These calculated values have been blurred a little, so none is exact.

In the approximate HSE06 description of phosphorus substituting for tellurium complexed with sodium substituting for cadmium (P(Te)–Na(Cd)) in zinc-blende cadmium(II) telluride (remark: the host may rearrange around Na_Cd–P_Te(0); a lower state of Na_Cd–P_Te(0) may be missing), the binding energy (positive if they attract) (between neutral defects) is about 0.86 eV.
The predicted binding energy (positive if they attract) (between neutral defects) for sulfur substituting for oxygen complexed with nitrogen substituting for oxygen (S(O)–N(O)) in monoclinic gallia, using approximate HSE06, is -0.4 eV.
What does approximate HSE06 give for the binding energy (positive if they attract) (between neutral defects) of C on N's site next to Si on Al's site in wurtzite AlN (P63mc)? 5.11 eV.
For the binding energy (positive if they attract) (between neutral defects) of Sc on Si's site next to interstitial H in 4H-SiC (P63mc), approximate HSE06 yields 4.0 eV.
The binding energy (positive if they attract) (between neutral defects) that approximate HSE06 assigns to tellurium substituting for arsenic complexed with silicon substituting for aluminum (Te(As)–Si(Al)) in zinc-blende aluminium arsenide is about 0.75 eV.
Turning to N on O's site next to N on O's site in wurtzite ZnO (P63mc), the approximate HSE06 binding energy (positive if they attract) (between neutral defects) amounts to about -0.1 eV.
For the binding energy (positive if they attract) (between neutral defects) of tantalum substituting for hafnium complexed with calcium substituting for hafnium (Ta(Hf)–Ca(Hf)) in monoclinic hafnium dioxide (P2₁/c, #14) (remark: the host may rearrange around Ca_Hf(0)), approximate HSE06 yields 3.5 eV.
Q: What is the approximate HSE06 binding energy (positive if they attract) (between neutral defects) for an oxygen interstitial defect complexed with a nitrogen substitutional (Oᵢ–N(Si)) in diamond cubic elemental silicon (Fd-3m, #227)? A: about 1.2 eV.
